Machine-learning estimates for known or invented materials.

Crystal & Space group & Case & Method & Remark & Result \\
\hline
PdLaI & P$\bar{3}$m1 & - & ML-r²SCAN+rVV10 & - & estimated band gap 0.5 eV \\
non-crystalline titanium germanium oxide (Ge/(Ti+Ge) = 0.08) & - & - & ML-r²SCAN+rVV10 & a learned potential made the glass & density 3.9 g/cm³ \\
amorphous Sn56W17B15Sb12 oxide & - & - & ML-r²SCAN with HSE06's shift & a learned potential made the glass; this method failed a lab check & estimated Tauc gap 3.4 eV \\
RhAg4 & I4/m & - & ML-DFT (r2SCAN) & - & formation energy 0.1 eV/atom \\
PdTe$_{2}$/1L PbI$_{2}$ & - & - & ML-r²SCAN+rVV10 with HSE06 band edges & this method failed a lab check & electron barrier 0.5 eV \\
Sc$_{7}$TeS$_{7}$ & I4mm & (110) surface & ML-DFT (r2SCAN) & - & surface energy 0.5 J/m2 \\
defect chalcopyrite Al$_{2}$ZnTe$_{4}$ & - & neutral vacant zinc site (VZn), Zn-rich & ML-r²SCAN+rVV10 & - & formation energy 2.5 eV \\
CoCaF$_{6}$ & R$\bar{3}$ & - & ML-hybrid DFT (HSE06) & - & estimated band gap 3.7 eV \\
AgGeTe & Pca2$_{1}$ & (010) surface & ML-r²SCAN+rVV10 & - & surface energy 0.4 J/m2 \\
LaTi2Co2 & I4/mmm & - & ML-DFT (r2SCAN) & - & formation energy -0.1 eV/atom \\
Sn$_{3}$Ca$_{2}$O$_{8}$ & C2/m & - & ML-DFT (r2SCAN) & - & mean lattice thermal conductivity with one isotope of each element at 300 K by the Boltzmann equation in r2SCAN 11 W/(m K) \\
Hf$_{3}$W electrode on a-HfO$_{2}$ & - & - & ML-DFT (r2SCAN) & a learned potential made the glass & unrelaxed work of separation 3.8 J/m² \\
Sn$_{6}$Sb$_{3}$C & R3m & (11$\bar{2}$0) surface & ML-r²SCAN+rVV10 & - & surface energy 0.6 J/m2 \\
CoSi(110) [P2$_{1}$3]/CdTe(110) [F$\bar{4}$3m] & - & - & ML-r²SCAN+rVV10 with HSE06 band edges & this method failed a lab check & electron barrier 0.1 eV \\
NiSi$_{2}$(110) [Fm$\bar{3}$m]/HfSiO$_{4}$(110) [I4$_{1}$/amd] & - & - & ML-r²SCAN+rVV10 with HSE06 band edges & this method failed a lab check & electron barrier 2.2 eV \\
ScLiBaTeSe$_{2}$ & P2$_{1}$ & - & ML-r²SCAN and r²SCAN+rVV10 & - & electronic permittivity 6.6 \\